Surrogate-model predictions

{"formula": "tetragonal SrTiO3", "sg": "I4/mcm", "case": "P on Sr's site next to interstitial F", "xc": "ML-predicted DFT-HSE06", "remark": "shallow levels aren't counted", "transition level above valence band (0/-2) [eV]": 3.16}
{"formula": "monoclinic hafnium oxide", "case": "Be–O defect pair (Be_Hf–Oᵢ)", "xc": "ML-estimated DFT-HSE06", "remark": "shallow levels aren't counted", "transition level above valence band (+1/0) [eV]": 1.02}
{"formula": "β-silicon nitride", "case": "Mg–Zr defect pair (Mg_Si–Zr_Si)", "xc": "estimated DFT-HSE06", "remark": "shallow levels aren't counted", "transition level above valence band (0/-1) [eV]": 0.92}
{"formula": "diamond cubic silicon", "case": "Cl–F defect pair (Clᵢ–Fᵢ)", "xc": "ML-DFT-HSE06", "remark": "shallow levels aren't counted", "transition level above valence band (+2/0) [eV]": 0.22}
{"formula": "wurtzite AlN", "sg": "P63mc", "case": "C on Al's site next to Fe on Al's site", "xc": "ML-estimated DFT-HSE06", "remark": "shallow levels aren't counted", "transition level above valence band (-1/-2) [eV]": 4.42}
{"formula": "alpha-Al2O3", "sg": "R-3c", "case": "Ga on O's site next to Sr on Al's site", "xc": "estimated DFT-HSE06", "remark": "shallow levels aren't counted", "transition level above valence band (-1/-2) [eV]": 4.96}
{"formula": "hexagonal lanthanum oxide", "case": "Ca–Si defect pair (Ca_La–Si_La)", "xc": "ML-estimated DFT-HSE06", "remark": "shallow levels aren't counted", "transition level above valence band (0/-2) [eV]": 4.76}
{"formula": "beta-Ga2O3", "sg": "C2/m", "case": "S on O's site next to Ta on Ga's site", "xc": "ML-DFT-HSE06", "remark": "shallow levels aren't counted", "transition level above valence band (+4/+2) [eV]": 1.1}